Compound  Symmetry  System  Method  Energy of formation [eV]
SiWGaB2  Pmmn  neutral Ga vacancy, Ga-rich  ML-DFT-r2SCAN  -0.26
orthorhombic Zr3CAs2  Immm, #71  neutral point defect V_Zr, under zirconium-rich conditions  ML-DFT-r2SCAN  3.61
cubic CsMn2O6  Fd-3m, #227  neutral point defect V_O, under oxygen-rich conditions  ML-DFT-r2SCAN  -0.19
tetragonal GeTeS  I41/acd, #142  neutral point defect V_Ge, under germanium-rich conditions  ML-DFT-r2SCAN  1.75
BeSi4C4  R3m  neutral Be vacancy, Be-rich  ML-DFT-r2SCAN  2.56
monoclinic Sm3Dy21Al8Se14S2  P21/c, #14  neutral point defect V_Se, under selenium-rich conditions  ML-DFT-r2SCAN  4.77
tetragonal lanthanum orthovanadate  I41/a, #88  neutral point defect Vac_La, under lanthanum-rich conditions  ML-DFT-r2SCAN  14.88
orthorhombic ZrMoSr2  Pnma, #62  neutral point defect V_Sr, under strontium-rich conditions  ML-DFT-r2SCAN  1.49
orthorhombic Hf4Ti3SnO16  Cmmm, #65  neutral point defect V_O, under oxygen-rich conditions  ML-DFT-r2SCAN  4.52
tetragonal Zr2InGaIrRuPt2  P4mm, #99  neutral point defect V_In, under indium-rich conditions  ML-DFT-r2SCAN  1.42
Ba6Ca2Bi3AsSe2  C2  neutral Bi vacancy, Bi-rich  ML-r2SCAN+rVV10  3.27
trigonal AgPt2O6  P-31m, #162  neutral point defect V_Ag, under silver-rich conditions  ML-DFT-r2SCAN  2.55
orthorhombic Ti3AsN  Cmcm, #63  neutral point defect V_N, under nitrogen-rich conditions  ML-DFT-r2SCAN  4.11
cubic La4N3F3  I213, #199  neutral point defect V_N, under nitrogen-rich conditions  ML-DFT-r2SCAN  3.34
orthorhombic Th4FeCoC4H2  Pmmm, #47  neutral point defect V_H, under hydrogen-rich conditions  ML-DFT-r2SCAN  1.12
orthorhombic Zr3Ni2N4  Immm, #71  neutral point defect V_Zr, under zirconium-rich conditions  ML-DFT-r2SCAN  4.99
monoclinic Pt10As3Te17  Cm, #8  neutral point defect V_As, under arsenic-rich conditions  ML-DFT-r2SCAN  1.08
hexagonal TiVAlNb  P-6m2, #187  neutral point defect Vac_Nb, under niobium-rich conditions  ML-DFT-PBEsol  2.74
tetragonal Tl2ZrCl5F  I4mm, #107  neutral point defect V_Tl, under thallium-rich conditions  ML-DFT-r2SCAN  3.26
Ca6Cd2As2Te5  R-3m  neutral Te vacancy, Te-rich  ML-r2SCAN+rVV10  4.34
trigonal ThRhPd2  P-3m1, #164  neutral point defect V_Pd, under palladium-rich conditions  ML-DFT-r2SCAN  1.32
Ni2Co3O8  C2/m  neutral O vacancy, O-rich  ML-DFT-r2SCAN  2.36
tetragonal Sn5SbTe4  I4/mmm, #139  neutral point defect V_Sb, under antimony-rich conditions  ML-DFT-r2SCAN  0.83
LaGa3CuPtAu4  Pnma  neutral Ga vacancy, Ga-rich  ML-DFT-r2SCAN  1.18
cubic RbBa3Zn4Fe4Ta4O24  P-43m, #215  neutral point defect V_O, under oxygen-rich conditions  ML-DFT-r2SCAN  1.88
BaCaNb4O12  P4/mmm  neutral O vacancy, O-rich  ML-DFT-r2SCAN  3.94
orthorhombic Nb3MgIr4  Pmmm, #47  neutral point defect V_Mg, under magnesium-rich conditions  ML-DFT-r2SCAN  2.23
tetragonal Sc3SbAu2  P4/mmm, #123  neutral point defect V_Sb, under antimony-rich conditions  ML-DFT-r2SCAN  2.61
tetragonal Ba2ScO4  I4/mmm, #139  neutral point defect V_O, under oxygen-rich conditions  ML-DFT-r2SCAN  -0.31
cubic Ba2ScNbO6  Fm-3m, #225  neutral point defect V_Nb, under niobium-rich conditions  ML-r2SCAN+rVV10  16.03
orthorhombic TlRh3O6  Cmcm, #63  neutral point defect V_O, under oxygen-rich conditions  ML-DFT-r2SCAN  2.44
monoclinic HfTa2Nb2Mo12Os2  C2/m, #12  neutral point defect V_Nb, under niobium-rich conditions  ML-DFT-r2SCAN  3.74